Estimated by a model fitted to DFT

According to ML-estimated r2SCAN+rVV10, LaPd₃(110) (Pm3̄m)/RbO(001) (Immm) (remark: this method failed a lab check: work of separation) has a work per unit area to separate the interface into two free surfaces of 0.57 J/m2. At the ML-estimated r2SCAN+rVV10 level, MgAu(111) (Pm3̄m)/Nb(110) (Im3̄m) shows a work per unit area to separate the interface into two free surfaces of 2.93 J/m2. According to ML-estimated r2SCAN+rVV10, ZnSnAs₂(110) (I4̄2d)/SiSe₂(010) (Ibam) has a work per unit area to separate the interface into two free surfaces of 0.18 J/m2. At the ML-estimated r2SCAN+rVV10 level, Cmcm NiB(110) on I4/mmm In(001) shows a work per unit area to separate the interface into two free surfaces of 2.21 J/m2. At the ML-estimated r2SCAN+rVV10 level, TaB(111) (Cmcm)/RbCaF₃(100) (Pm3̄m) (remark: this method failed a lab check: work of separation) shows a work per unit area to separate the interface into two free surfaces of 1.08 J/m2. At the ML-estimated r2SCAN+rVV10 level, PdGe(011) (Pnma)/Ba₄As₂O(110) (I4/mmm) (remark: this method failed a lab check: work of separation) shows a work per unit area to separate the interface into two free surfaces of 1.03 J/m2. At the ML-estimated r2SCAN+rVV10 level, TiRu(111) (Pm3̄m)/Ba₄As₂O(110) (I4/mmm) (remark: this method failed a lab check: work of separation) shows a work per unit area to separate the interface into two free surfaces of 1.44 J/m2. At the ML-estimated r2SCAN+rVV10 level, C2/m Hf2Te(001) on Fm-3m CaO(100) (remark: this method failed a lab check: work of separation) shows a work per unit area to separate the interface into two free surfaces of 0.63 J/m2. According to ML-estimated r2SCAN+rVV10, Fm-3m Cs2PtCl6(111) on Pmn21 Cu2MgSiS4(010) has a work per unit area to separate the interface into two free surfaces of 0.27 J/m2. At the ML-estimated r2SCAN+rVV10 level, In(110) (I4/mmm)/Hf₃AlN(001) (Cmcm) shows a work per unit area to separate the interface into two free surfaces of 2.19 J/m2. At the ML-estimated r2SCAN+rVV10 level, Na(111) (Im3̄m)/Er₂O₂Se(0001) (P3̄m1) (remark: this method failed a lab check: work of separation) shows a work per unit area to separate the interface into two free surfaces of 0.78 J/m2. According to ML-estimated r2SCAN+rVV10, Ta₅B₆(010) (Cmmm)/ZnO(101̄0) (P6₃mc) (remark: this method failed a lab check: work of separation) has a work per unit area to separate the interface into two free surfaces of 2.05 J/m2. According to ML-estimated r2SCAN+rVV10, Si(111) (Fd3̄m)/LiF(100) (Fm3̄m) has a work per unit area to separate the interface into two free surfaces of 0.41 J/m2. According to ML-estimated r2SCAN+rVV10, Ca₄As₂O(001) (I4/mmm)/YPtSb(110) (F4̄3m) has a work per unit area to separate the interface into two free surfaces of 1.06 J/m2. According to ML-estimated r2SCAN+rVV10, BaNb₄O₆(100) (P4/mmm)/YSF(101̄0) (P6₃/mmc) (remark: this method failed a lab check: work of separation) has a work per unit area to separate the interface into two free surfaces of 1.01 J/m2. According to ML-estimated r2SCAN+rVV10, TiRu(111) (Pm3̄m)/W(100) (Im3̄m) has a work per unit area to separate the interface into two free surfaces of 5.4 J/m2.